Surrogate-model predictions

Task: estimate the ML-predicted HSE06 result for Cr_int(0) in Si [Fd-3m] (diamond-cubic).
Answer: rate-limiting migration barrier 0.95 eV

Q: What does estimated HSE06 give for the Ru interstitial, q = +3 in wurtzite BeO?
A: The long-range migration barrier is 2.24 eV.

Q: What does ML-predicted r2SCAN give for vacancy-assisted Ba on Ge sites (with V_Ge) with charge -6 in GeO2 (rutile)?
A: The energy barrier for diffusion (excluding formation) is 2.71 eV.

Task: estimate the estimated r2SCAN result for C_O with a neighbouring V_O carrying total charge +2 in hexagonal La2O3.
Answer: migration enthalpy 1.02 eV

Q: What does surrogate r2SCAN give for Ca substituting Ge and migrating via a Ge vacancy carrying total charge -4 in Ge [Fd-3m] (diamond-cubic)?
A: The kinetic barrier to long-range diffusion is 2.01 eV.

Q: What does ML-estimated HSE06 give for Sr_C with a neighbouring V_C in charge state +2 in C (diamond-cubic)?
A: The long-range migration barrier is 8.53 eV.